# Surrogate-model predictions for real and hypothetical materials

[ML-r²SCAN+rVV10] Ni(111) in contact with Ta-terminated Ta2N(0001) (remark: this method failed a lab check): interfacial work of separation = 5.75 J/m^2